Machine-learning estimates, not calculations

| crystal | symmetry | case | method | result |
|---|---|---|---|---|
| 3C-SiC | F-43m | S_C-S_C complex | surrogate HSE06 | binding energy (positive if they attract) (S_C(+2) + S_C(+2) → S_C–S_C(+4)) -1.85 eV |
| β-Ga2O3 | - | nearest-neighbour configuration of a vacant O site and a single Ta atom replacing Ga | ML-estimated HSE06 | energy lowering upon pairing, Ta_Ga(+1) + v_O(0) → Ta_Ga–v_O(+1) -0.02 eV |
| zinc-blende GaAs | - | F on As's site next to In on Ga's site | ML-HSE06 | charge-conserving binding energy for F_As(-2) + In_Ga(0) → F_As–In_Ga(-2) 0.62 eV |
| diamond (C) | - | In on C's site next to Si on C's site | surrogate HSE06 | binding energy of the pair in charge state 0 -1.01 eV |
| cubic BAs | - | Nb on B's site next to W on B's site | ML-predicted HSE06 | pair binding energy at total charge +3 -0.27 eV |
| rock-salt MgO | - | nearest-neighbor pair of interstitial nitrogen and lithium in place of one magnesium atom | ML-estimated HSE06 | binding energy (positive if they attract) (Li_Mg(-1) + N_i(+2) → Li_Mg–N_i(+1)) 1.8 eV |
| CuAu-I ordered InGaAs2 | P-4m2 | interstitial Cr next to interstitial N, an ordered alloy | ML-predicted HSE06 | binding energy of the complex formed via Cr_i(+1) + N_i(0) → Cr_i–N_i(+1) 1.18 eV |
| hafnon, HfSiO4 | - | nearest-neighbor pair of interstitial Cu and an extra, interstitial C atom | surrogate HSE06 | complex binding energy for total charge -2 2.09 eV |
| zinc-blende CdTe | - | In on Cd's site next to Se on Te's site | ML-HSE06 | charge-conserving binding energy for In_Cd(+1) + Se_Te(0) → In_Cd–Se_Te(+1) 0.09 eV |
| diamond-cubic Ge | Fd-3m | nearest-neighbour configuration of N occupying one Ge site and Bi substituting for Ge | ML-estimated HSE06 | E_B (neutral) 1.69 eV |
| 2H-WS2 | P63/mmc | complex of titanium in place of one tungsten atom and tungsten in place of one sulfur atom | ML-estimated HSE06 | binding energy for Ti_W(-2) + W_S(0) → Ti_W–W_S(-2) 0.19 eV |
| crystalline InGaZnO4, with Ga and Zn ordered in rows | - | Be on Ga's site next to F on O's site | estimated HSE06 | binding energy (positive if they attract) (Be_Ga(0) + F_O(+1) → Be_Ga–F_O(+1)) 0.38 eV |